# A fitted model's guesses for possibly hypothetical materials

ML-HSE06 run on YMnO(AsO4) [P-1], (100) surface, from the bulk band edges finished: ionization potential = 6.20 eV
ML-HSE06 run on Sr6Mg7F26(010) slab [C2/m], from the bulk band edges finished: ionization potential = 9.58 eV
ML-HSE06 run on Cs2AgVS4(010) slab [Fddd], from the bulk band edges finished: ionization potential = 5.41 eV
ML-HSE06 run on Ca2Y2Si3S4O9 [P-31m], (0001) surface, from the bulk band edges finished: ionization potential = 6.87 eV
ML-r2SCAN run on Ba4SrLa3Zn3TaO15(10-11) slab [P63mc], from the bulk band edges finished: ionization potential = 4.43 eV
ML-r2SCAN run on KBa2I5 [P21/c], (20-3) surface, from the bulk band edges finished: ionization potential = 6.04 eV
ML-HSE06 run on La2SnO2S3(010) slab [Pnma], from the bulk band edges finished: ionization potential = 6.21 eV
ML-r2SCAN run on Sc2RuSn(211) slab [F-43m], from the bulk band edges finished: ionization potential = 3.56 eV
ML-r2SCAN+rVV10 run on Rb2Si4O9(20-21) slab [P31m], from the bulk band edges finished: ionization potential = 6.52 eV
ML-r2SCAN run on LaSbS3(010) slab [P21/c], from the bulk band edges finished: ionization potential = 5.60 eV
ML-r2SCAN+rVV10 run on KCuUTe3 [Cmcm], (010) surface, from the bulk band edges finished: ionization potential = 2.97 eV
ML-r2SCAN+rVV10 run on P2S3 [Pnma], (210) surface, from the bulk band edges finished: ionization potential = 5.65 eV
ML-HSE06 run on SrLuGaO4 [Cmcm], (110) surface, from the bulk band edges finished: ionization potential = 5.64 eV
ML-HSE06 run on Mg3TaV2RhO12(001) slab [P-1], from the bulk band edges finished: ionization potential = 7.34 eV
ML-r2SCAN+rVV10 run on CaBiCuTe3 [P21/m], (100) surface, from the bulk band edges finished: ionization potential = 4.52 eV
ML-HSE06 run on RbAsF4(101) slab [Pbam], from the bulk band edges finished: ionization potential = 7.53 eV
ML-HSE06 run on BaGdAgTe3 [Cmcm], (130) surface, from the bulk band edges finished: ionization potential = 4.45 eV
ML-r2SCAN run on Ba3BeO4(0001) slab [R-3c], from the bulk band edges finished: ionization potential = 3.29 eV
ML-r2SCAN+rVV10 run on ZnBeSe2(110) slab [I-42d], from the bulk band edges finished: ionization potential = 6.03 eV
ML-HSE06 run on Y2CdO4(100) slab [C2/m], from the bulk band edges finished: ionization potential = 6.88 eV
ML-HSE06 run on CaZr2ScGaO8(310) slab [C2/c], from the bulk band edges finished: ionization potential = 7.73 eV
ML-r2SCAN run on dzharkenite (FeSe2), (100) slab, from the bulk band edges finished: ionization potential = 5.30 eV
ML-r2SCAN+rVV10 run on Ga2Te5(101) slab [I4/m], from the bulk band edges finished: ionization potential = 5.43 eV
ML-HSE06 run on KRb2IBr2(210) slab [Fm-3m], from the bulk band edges finished: ionization potential = 6.21 eV
ML-r2SCAN+rVV10 run on Si2(CN2)N2(010) slab [Cc], from the bulk band edges finished: ionization potential = 7.12 eV
ML-r2SCAN run on BaZn2(PO4)2(001) slab [I-4c2], from the bulk band edges finished: ionization potential = 6.62 eV
ML-r2SCAN run on RaBiO3(0001) slab [R3], from the bulk band edges finished: ionization potential = 3.77 eV
ML-HSE06 run on La3ZnGaS7(310) slab [C2/c], from the bulk band edges finished: ionization potential = 6.25 eV
ML-r2SCAN+rVV10 run on SmInS3(010) slab [Pmc21], from the bulk band edges (remark: 4f levels left out) finished: ionization potential = 6.72 eV
ML-r2SCAN+rVV10 run on NaErSe2 [R-3m], (11-23) surface, from the bulk band edges (remark: 4f levels left out) finished: ionization potential = 5.22 eV
ML-HSE06 run on CaMn2Fe18P2O36(010) slab [C2/c], from the bulk band edges finished: ionization potential = 6.30 eV
ML-r2SCAN+U run on Na4Y3MoO8(11-20) slab [R-3m], from the bulk band edges finished: ionization potential = 3.30 eV